These calculated values have been blurred a little, so none is exact.

Approximate r²SCAN+rVV10 with HSE06 band edges puts the valence offset (film less substrate) for a film of rhombohedral Ga2O3 (0001) on orthorhombic Ca3VN3 (010) at about -3.2 eV.
Q: What is the approximate r2SCAN energy relative to the main interface site (in place of Si, in the second atomic layer of Si) for Sb in place of Ge or Si at the interface of Si0.5Ge0.5 on Si(001) (1.69×10¹⁴ per cm²) (remark: the alloy is an ordered stand-in)? A: 0.01 eV.
The predicted migration barrier (along [0 1 0]) for migration of the Br interstitial in θ-Al2O3 (q=-1) (remark: In r2SCAN a form with the displaced host atom further from the guest, or the host further rearranged, lies up to 0.5 eV below the lowest compact form), using approximate r2SCAN, is 1.43 eV.
For reference, the approximate PBE0 transition level above valence band (-2/-4) for the (Mg_Zr + Mg_Zr) complex in baddeleyite (ZrO2) is 2.86 eV.
The approximate r2SCAN data give the binding energy (positive if they attract) (Sn_Si(0) + Na_i(+1) → Sn_Si–Na_i(+1)) for the (Sn_Si + Na_i) complex in α-quartz SiO2 (P3221) as about 0.05 eV.
